formula, symmetry, functional, predicted band gap [eV]
LiCu₂O₄, C2/c, ML-r2SCAN, 0.39
Ba3HfO5, I4/mcm, ML-r2SCAN+rVV10, 3.21
tetragonal GdNbO₄, -, ML-r2SCAN+rVV10, 4.37
Cs₃Mo₃Rh₄I₃O₂₄, P2₁/m, ML-r2SCAN, 1.53